Estimates, from a fitted model

# ML-estimated Debye temperature [kelvin]; ML-estimated formation enthalpy per atom [eV/atom]; ML-estimated volume per atom [Å³]
Hf₆NiO₂ is 302, -1.43, 16.23
La₃PbC is 222, -0.60, 28.6
DyMn2Ge2 is 335, -0.55, 17.40
Rh₁₅C₂Se₁₅ is 269, -0.30, 16.89
Tb₂Mg₃Pd₁₅Pb₉ is 180, -0.53, 19.22
CaPtTl₂ is 170, -0.53, 23.1
HfZnSi is 409, -0.61, 16.26
Nb₂.₇Ti₀.₃Sn₀.₉₂ is 300, -0.24, 18.42
KMn₂ is 211, 0.19, 26.1
CoPRuV is 397, -0.58, 12.12
Fe₀.₄₉Ni₀.₅₁ is 433, -0.06, 11.43
Co₇Ta₂ is 390, -0.18, 12.15
Pt₀.₁₁Ag₀.₈₉ is 235, -0.02, 16.71
NbIn2 is 269, -0.11, 21.1
Ba₀.₉₉Sr₀.₀₁B₆ is 779, -0.49, 11.12
Ga0.01Si0.99 is 608, -0.05, 20.3
Zr3Ge [Pm-3n] is 277, -0.60, 20.7
KNi₂ZnSb₂ is 227, -0.33, 22.5
Mg(InC)2 is 368, 0.30, 15.44
LaRhGa5 is 337, -0.62, 18.89
Mn₃SiRh is 470, -0.35, 13.37
TlRh₂S₂ is 212, -0.40, 18.75
ZnSb2H12 is 214, 0.22, 13.50
LaOs4Si12 is 495, -0.43, 15.00
EuRu₂Si₂ is 310, -0.81, 17.39
NiGe₂C is 402, 0.12, 13.20
HfAu₂ [No. 227] is 207, -0.59, 17.97
Ir₀.₉Si₀.₆₃Sb₀.₂₁Se is 341, -0.60, 18.00
FeScPO is 471, -2.04, 13.13
MgSc2Sb is 323, -0.68, 22.7
NbNd2 is 175, 0.03, 27.9
ZnBiP is 219, -0.13, 24.0